Estimates, from a fitted model

For each compound: ML-estimated bandgap [eV]; ML-estimated room-temperature thermal conductivity [W m⁻¹ K⁻¹]; ML-estimated formation enthalpy [eV/atom]; ML-estimated bulk modulus [GPa]; ML-estimated average atomic volume [Å³]
O₂₀Sc₁₂Sn (I23) | 5.7 6.2 -3.72 181 11.9
Eu₁.₉₈Pr₀.₀₂MnGe₂S₆O | 2.4 1.33 -1.46 49.7 23
P0.0806N0.0034Ge0.891Sn0.025 | 0.71 3.88 0.00 68 22
CuGa₀.₉₃In₀.₀₇Se₂ | 1.6 4.18 -0.58 65 22
YAgC₀.₈Pb₁.₂O₆ | 2.3 1.49 -1.75 108 13.5
Zn₃Cr₆Hg₂S₁₄ | 1.5 2.00 -0.83 90 18.5
K₂Sn₂S₉ (R3) | 2.3 1.12 -0.65 18.5 26
sulfur monoxide | 3.5 4.33 -0.85 9.1 19.5
MnO₀.₉₆Te₀.₀₄ | 3.6 4.94 -1.96 141 11.6
WO₂.₇F₀.₃ | 3.3 4.86 -2.24 124 12.9
Sn₀.₂₁Pb₀.₇₉Se | 0.05 1.28 -0.48 52 28
Sr0.95Pb0.05O | 4.6 3.70 -2.95 91 17.2
RbInSe₁.₅S₀.₅O₆ | 4.6 1.34 -1.54 32.9 16.0
Ba₀.₉₉Sr₀.₀₁Ni₂O₄ | 0.75 2.69 -1.74 117 12.6
strontium hafnium selenide (Pnma) | 1.5 1.00 -1.83 63 26
Cu₈SnS₆ | 1.2 0.96 -0.31 72 16.8